Machine-learning estimates, not calculations

## Fm-3m Au(111) grown on I-4 BPO4(100)
ML-predicted r²SCAN+rVV10 results
remark: this method failed a lab check: work of separation
interfacial work of separation: 0.3 J/m²

## P6/mmm AlB2(0001) grown on Pm-3m HfRu(111)
ML-predicted r²SCAN+rVV10 results
interfacial work of separation: 4.7 J/m²

## P63/mcm Hf5Ge3(0001) grown on P63/mmc Ti3SiC2(0001)
ML-predicted r²SCAN+rVV10 results
interfacial work of separation: 4.2 J/m²

## P4/mmm BaNb4O6(001) on P-3m1 Ta2C(01-11)
ML-predicted r²SCAN+rVV10 results
interfacial work of separation: 2.2 J/m²

## Fmmm Rb2P3(111) on Fm-3m BaS(100)
ML-predicted r²SCAN+rVV10 results
interfacial work of separation: 0.3 J/m²

## Pm-3m ScAl3(110) grown on Pnma LaGaO3(001)
ML-predicted r²SCAN+rVV10 results
remark: this method failed a lab check: work of separation
interfacial work of separation: 2.1 J/m²

## P6/mmm YGa2(0001) grown on P63/mmc Tb(10-11)
ML-predicted r²SCAN+rVV10 results
interfacial work of separation: 2.5 J/m²

## I4/mmm Y2BiO2(001) grown on Pm-3m NbIr3(110)
ML-predicted r²SCAN+rVV10 results
interfacial work of separation: 3.8 J/m²

## R-3m CaCN2(01-12) grown on Pnma SrTa2O6(001)
ML-predicted r²SCAN+rVV10 results
interfacial work of separation: 0.8 J/m²

## P63/mmc C(0001) grown on P4/mbm Mo3B2(100)
ML-predicted r²SCAN+rVV10 results
interfacial work of separation: 1.2 J/m²

## Pm-3m Ni3Si(100) on P4132 Ta3Al2C(100)
ML-predicted r²SCAN+rVV10 results
interfacial work of separation: 5.1 J/m²

## Sc(0001) on Nb2O5(110) (B-type pentoxide structure)
ML-predicted r²SCAN+rVV10 results
remark: this method failed a lab check: a work of adhesion's change between two substrates
interfacial work of separation: 3.8 J/m²